Estimated by a model fitted to DFT

[estimated DFT-HSE06] germanium, Co_{i}-Mn_{i} complex: binding energy of the complex for Co_{i}^{+} + Mn_{i}^{0} ⇌ (Co_{i}-Mn_{i})^{+} (positive = bound) = 0.37 eV
[surrogate DFT-HSE06] HfO2 (Pca21), Sc on Hf's site next to Si on Hf's site: binding energy of the complex for neutral defects (positive = bound) = 0.62 eV
[ML-estimated DFT-HSE06] silicon, Pd_{Si}-Si_{i} complex: binding energy of the complex for p-type limit, E_F = E_v (positive = bound) = 1.39 eV
[ML-DFT-HSE06] alpha-quartz SiO2 (P3221), Ga on O's site next to interstitial vanadium (V, which isn't a vacancy): binding energy of the complex for neutral defects (positive = bound) = 3.95 eV
[ML-predicted DFT-HSE06] alpha-Al2O3 (R-3c), B on Al's site next to Zr on Al's site: binding energy of the complex for p-type limit, E_F = E_v (positive = bound) = -0.15 eV
[surrogate DFT-HSE06] gallium nitride, Cu_{Ga}-In_{Ga} complex: binding energy of the complex for Cu_{Ga}^{2-} + In_{Ga}^{0} ⇌ (Cu_{Ga}-In_{Ga})^{2-} (positive = bound) = -0.01 eV
[ML-DFT-HSE06] m-zirconia, Si_{Zr}-C_{i} complex: binding energy of the complex for Si_{Zr}^{0} + C_{i}^{2-} ⇌ (Si_{Zr}-C_{i})^{2-} (positive = bound) = 1.63 eV
[ML-estimated DFT-HSE06] gallium phosphide, Ca_{Ga}-Cd_{Ga} complex: binding energy of the complex for Ca_{Ga}^{-} + Cd_{Ga}^{-} + 2 h⁺ ⇌ (Ca_{Ga}-Cd_{Ga})^{0} (positive = bound) = 0.11 eV
[surrogate DFT-HSE06] 4H-silicon carbide, Ag_{Si}-S_{C} complex: binding energy of the complex for Ag_{Si}^{2-} + S_{C}^{2+} ⇌ (Ag_{Si}-S_{C})^{0} (positive = bound) = 2.75 eV
[estimated DFT-HSE06] monoclinic gallium oxide, Ba_{Ga}-Be_{Ga} complex: binding energy of the complex for Ba_{Ga}^{0} + Be_{Ga}^{0} ⇌ (Ba_{Ga}-Be_{Ga})^{0} (positive = bound) = 1.44 eV
[ML-estimated DFT-HSE06] h-boron nitride, Ti_{B}-V_{N} complex: binding energy of the complex for neutral defects (positive = bound) = 4.08 eV
[ML-DFT-HSE06] cadmium telluride, Si_{Cd}-V_{Cd} complex: binding energy of the complex for neutral defects (positive = bound) = 2.77 eV
[surrogate DFT-HSE06] α-quartz GeO2 (P3121), Li on Ge's site next to Sr on Ge's site: binding energy of the complex for Li_{Ge}^{+} + Sr_{Ge}^{0} ⇌ (Li_{Ge}-Sr_{Ge})^{+} (positive = bound) = 3.86 eV
[ML-DFT-HSE06] HfZrO4 (Pc), Hf on Zr's site next to interstitial N, an ordered alloy: binding energy of the complex for n-type limit, E_F = E_c (positive = bound) = 0.39 eV
[ML-DFT-HSE06] hexagonal La2O3 (P-3m1), Si on La's site next to interstitial C: binding energy of the complex for Si_{La}^{+} + C_{i}^{0} ⇌ (Si_{La}-C_{i})^{+} (positive = bound) = 1.57 eV
[ML-DFT-HSE06] bixbyite indium oxide (Ia-3, cubic), Ga_{O}-H_{i} complex: binding energy of the complex for Ga_{O}^{3+} + H_{i}^{+} ⇌ (Ga_{O}-H_{i})^{4+} (positive = bound) = -0.78 eV